crystal; space group; method; remark; result
Bi8CdGe7Se20; P3m1; ML-r2SCAN+rVV10 shifted to the HSE06 gap; -; onset of direct absorption at 1 per μm 1.19 eV
Ir4AlGe; P-3m1; ML-r2SCAN meta-GGA; -; universal anisotropy index 0.49
SrCu3Sn2; C2/m; ML-r2SCAN meta-GGA; -; interband ε2 (1.5 eV) 16.4
RbCu2H3P2O8F2; C2/m; ML-r2SCAN+U; -; Curie Weiss temperature -12 K
Hf2Au4FeN3; P-4m2; ML-r2SCAN meta-GGA; -; predicted band gap with spin-orbit coupling 0.00 eV
La2MgSnO6; R-3; ML-r2SCAN meta-GGA; -; vibrational free energy (200 K) 45.7 meV/atom
TaVN2O; Cm; ML-r2SCAN meta-GGA; -; Poisson ratio 0.281
amorphous Al0.33C0.28H0.27N0.12 (mass density 2.820 g cm⁻³); -; ML-r2SCAN+rVV10; a learned potential made the glass; mean bond length 1.796 Å
La4Y4Nb15Al15Sn2; C2/c; ML-r2SCAN+rVV10; -; interband ε2 (0.5 eV) 73
Cd3SrPb2O6; P-3m1; ML-r2SCAN meta-GGA; -; electron mass (in the ab plane) 0.51 m_e
ceria(111) [Fm-3m] on Hf5Ge3(10-10) [P6_3/mcm]; -; ML-r2SCAN+rVV10; -; shortest distance across 2.03 Å
BaSr3Ag4Sb4; P2/m; ML-r2SCAN+rVV10 and r2SCAN; -; highest polar longitudinal frequency 166 cm-1
Na2TbCrO4(PO4); P-1; ML-r2SCAN shifted to the HSE06 gap; -; onset of direct absorption at 1 per μm 4.37 eV
BaSrMgAsP; Cmc21; ML-r2SCAN and r2SCAN+rVV10; -; refractive index 2.74
BaCa4Se5; I4/mmm; ML-r2SCAN shifted to the HSE06 gap+SOC; -; refractive index at 589 nm (across c) 2.36
Sr-terminated orthorhombic perovskite-type strontium hafnate (010) with a gold(001) overlayer; -; ML-r2SCAN+rVV10; this method failed a lab check; work of adhesion (at most twice the metal's surface energy) 0.89 J/m²